According to ML-r²SCAN+rVV10 with HSE06 band edges, the Pb (111)/LiCl (001) (rock salt type) interface has an n-SBH of 3.66 eV.
According to ML-r²SCAN+rVV10 with HSE06 band edges, the Tl (0001)/BP (110) (zinc blende type) interface has an n-SBH of 1.23 eV.
According to ML-r²SCAN+rVV10 with HSE06 band edges, the Bi (0001)/La₂SiO₅ (100) (X1 oxyorthosilicate type) interface has an n-SBH of 3.34 eV.
According to ML-r²SCAN+rVV10 with HSE06 band edges, In(101) on BaF2(110) (fluorite structure) has an n-SBH of 3.12 eV.
At the ML-r²SCAN+rVV10 with HSE06 band edges level, the Fe (110)/TeO₂ (101) (paratellurite type) interface shows an n-SBH of 1.82 eV.
At the ML-r²SCAN+rVV10 with HSE06 band edges level, the TiAl (101)/YF₃ (111) (β-YF3 type) interface shows an n-SBH of 3.29 eV.
At the ML-r²SCAN+rVV10 with HSE06 band edges level, the Pd (111)/GeO₂ (100) (rutile structure) interface shows an n-SBH of 0.00 eV.
According to ML-r²SCAN+rVV10 with HSE06 band edges, La(111) on BaF2(110) (fluorite structure) has an n-SBH of 1.80 eV.
At the ML-r²SCAN+rVV10 with HSE06 band edges level, the Ti (0001)/TiO₂ (101) (anatase structure) interface shows an n-SBH of 0.04 eV.
According to ML-r²SCAN+rVV10 with HSE06 band edges, the Pt (001)/Sb₂O₃ (100) (valentinite type) interface has an n-SBH of 1.75 eV.
According to ML-r²SCAN+rVV10 with HSE06 band edges, the Fe (110)/LaOBr (001) (matlockite type) interface has an n-SBH of 1.29 eV.
At the ML-r²SCAN+rVV10 with HSE06 band edges level, the CuZn (110)/BiOCl (001) (matlockite type) interface shows an n-SBH of 0.16 eV.
According to ML-r²SCAN+rVV10 with HSE06 band edges, the W (110)/GeO₂ (101) (rutile structure) interface has an n-SBH of 0.50 eV.
At the ML-r²SCAN+rVV10 with HSE06 band edges level, the Ru (0001)/ZnO (101̄0) (wurtzite type) interface shows an n-SBH of 0.25 eV.
According to ML-r²SCAN+rVV10 with HSE06 band edges, the Hf (0001)/SiO₂ (110) (rutile structure) interface has an n-SBH of 3.30 eV.
According to ML-r²SCAN+rVV10 with HSE06 band edges, the TiN (001)/Nb₂O₅ (110) (B-type pentoxide type) interface has an n-SBH of 0.55 eV.
At the ML-r²SCAN+rVV10 with HSE06 band edges level, the Pb (001)/TiO₂ (100) (rutile structure) interface shows an n-SBH of 0.32 eV.
At the ML-r²SCAN+rVV10 with HSE06 band edges level, the CuPd (110)/NaTaO₃ (001) (orthorhombic perovskite type) interface shows an n-SBH of 0.56 eV.
At the ML-r²SCAN+rVV10 with HSE06 band edges level, Co(0001) on YOF(0001) (rhombohedral oxyfluoride structure) shows an n-SBH of 3.08 eV.
At the ML-r²SCAN+rVV10 with HSE06 band edges level, the Cu (111)/CdF₂ (110) (fluorite type) interface shows an n-SBH of 0.92 eV.
According to ML-r²SCAN+rVV10 with HSE06 band edges, the Sc (0001)/CaTiO₃ (001) (orthorhombic perovskite type) interface has an n-SBH of -0.05 eV.
According to ML-r²SCAN+rVV10 with HSE06 band edges, the TiAl (101)/C (111) (diamond structure) interface has an n-SBH of 3.94 eV.
According to ML-r²SCAN+rVV10 with HSE06 band edges, Os(0001) on CaCO3(10−14) (calcite structure) has an n-SBH of 3.86 eV.
According to ML-r²SCAN+rVV10 with HSE06 band edges, the Cu₃Au (111)/CaMoO₄ (112) (scheelite type) interface has an n-SBH of 0.84 eV.
According to ML-r²SCAN+rVV10 with HSE06 band edges, the Pd (111)/KCl (110) (rock salt type) interface has an n-SBH of 3.06 eV.
At the ML-r²SCAN+rVV10 with HSE06 band edges level, Pd(001) on MgSiN2(100) (β-NaFeO2 structure) shows an n-SBH of 3.65 eV.
At the ML-r²SCAN+rVV10 with HSE06 band edges level, K(110) on CaF2(111) (fluorite structure) shows an n-SBH of 1.55 eV.
According to ML-r²SCAN+rVV10 with HSE06 band edges, the Pd (001)/B₂O₃ (011̄1) (trigonal boria type) interface has an n-SBH of 3.62 eV.
According to ML-r²SCAN+rVV10 with HSE06 band edges, the Ag (001)/GeO₂ (101) (rutile structure) interface has an n-SBH of 0.56 eV.
According to ML-r²SCAN+rVV10 with HSE06 band edges, the Ni (001)/KMgF₃ (110) (cubic perovskite type) interface has an n-SBH of 3.37 eV.
According to ML-r²SCAN+rVV10 with HSE06 band edges, Pt3Sn(111) on La-ended La2SiO5(010) (X1 oxyorthosilicate structure) has an n-SBH of 3.12 eV.
At the ML-r²SCAN+rVV10 with HSE06 band edges level, the CuAu (101)/ZrO₂ (210) (polar orthorhombic hafnia structure) interface shows an n-SBH of 2.36 eV.